To the reader: each result here is what a machine-learned model estimates the named functional would give, not a calculation or measurement. Some random noise has been added.

In the case of the BiTe2V cluster in silicon (remark: all defects neutral), the total binding energy from ML-estimated HSE06 is 7.32 eV.
Property: binding energy (energy released when two neutral defects form a neutral pair); system: an extra Na atom on the monolayer next to the vanadium adatom in monolayer MoSe2; ML-estimated HSE06 value: -0.1 eV.
For substitutional Sn on the Si site sitting between the PtIn2 film and the Si(111) surface (remark: an idealized interface), we find the ML-estimated r2SCAN bulk-to-interface segregation energy to be -0.6 eV.
Checked the ML-estimated HSE06 pair dissociation energy (energy needed to split the neutral pair into isolated neutral defects) for a pair of adjacent defects in SiGe, ordered as zinc blende (the real alloy is random) comprising a single O atom replacing Si and B at an interstitial site and got 4.4 eV.
Evaluating the segregation energy (negative when the best interface site is more stable than a site inside the semiconductor) for one Zn atom in an interstitial position where Ni3Sb (relaxed from COD 1537947) meets Si(111) (remark: an idealized interface) with ML-estimated r2SCAN gives about -2.38 eV.
ML-estimated HSE06 | an extra Co atom between lattice sites directly beside substitutional N on the O site in polar orthorhombic HfO2 | pair binding energy (energy of the isolated neutral defects minus that of the neutral pair) | 4.49 eV
What does ML-estimated HSE06 give for the pairing energy (isolated neutral defects minus neutral pair, positive if bound) of the H interstitial in the first coordination shell of Sn on the Cd sublattice in CdTe? about 1.0 eV.
Evaluating the segregation energy per dopant atom for Sc on Si(001) with interstitial Fe at the interface (remark: an idealized interface) with ML-estimated r2SCAN gives about -2.0 eV.
The ML-estimated r2SCAN+rVV10 data give the work of separation (relaxed separated slabs minus the joined interface, per unit area, with the impurity on its preferred side) for Au(111) in contact with orthorhombic perovskite-type LaGaO3(010) across an interface containing F at a coverage of 3/4 ML (remark: this method failed a lab check: a work of adhesion's change between two substrates) as about 1.6 J/m2.
The entry for substitutional H on the Si site in the first coordination shell of an extra Ni atom between lattice sites in silicon records the ML-estimated HSE06 pair dissociation energy (energy needed to split the neutral pair into isolated neutral defects) as about 3.3 eV.
ML-estimated HSE06 pair dissociation energy (energy needed to split the neutral pair into isolated neutral defects) for a pair of adjacent defects in 3C-SiC comprising an extra Li atom between lattice sites and substitutional Au on the Si site: about 2.6 eV.
In ML-estimated r2SCAN, the relaxed work of separation (cost per unit area of detaching the film, with the impurity on the more favourable face) associated with Ni(001) in contact with zinc blende-type SiC(110) across an interface containing 3/4 ML of B (remark: not checked against measurements) is 3.1 J/m².
